Predictions of a model fitted to DFT for real and hypothetical materials.

Pd(100)/1L-SnSe2 by ML-r2SCAN+rVV10 => unrelaxed interfacial cleavage energy 2.6 J/m²
trigonal La2O2Se(0001)/cubic Rb2O(111) by ML-r2SCAN+rVV10 (remark: this method failed a lab check) => work of interfacial separation 0.3 J/m²
ordered CsGe0.5Si0.5 (space group #15) by ML-HSE06 with spin-orbit coupling where it matters, over all directions => electron band mass 0.7 m₀
ordered BiBr2.25Cl0.75 (space group #123) by ML-r2SCAN and r2SCAN+rVV10 => static dielectric constant 26
a-Se0.46Ag0.42As0.12 by ML-DFT-r2SCAN (remark: a learned potential made the glass) => static relative permittivity 21
P (space group #2), substitutional O by ML-r2SCAN+rVV10 with HSE06 band edges (remark: further charges may be stable) => ε(0/+) − Ev 0.4 eV
CsIrZnH6 (space group #149) by ML-DFT-r2SCAN => static dielectric constant 8
KAgZnY4O8 (space group P21/m) by ML-DFT-HSE06 => predicted band gap Eg 4.2 eV
CeNi4Mg3 (space group #166) by ML-DFT-r2SCAN => bulk modulus B0 89 GPa
(10-14)-oriented Rb2LiCu9Se6 surface (space group #194) by ML-r2SCAN+rVV10 => surface energy σ 0.4 J/m²
amorphous N71Si16Sr13 oxynitride with 45% N by ML-r2SCAN+rVV10 (remark: a learned potential made the glass) => ΔE_form -1.2 eV per atom
InSBr (space group Pnma) by ML-r2SCAN+rVV10 => elastic shear modulus 13 GPa